According to ML-r²SCAN, NiFe₃S₄ in P1̄ has an elastic anisotropy index Aᵁ of 0.6.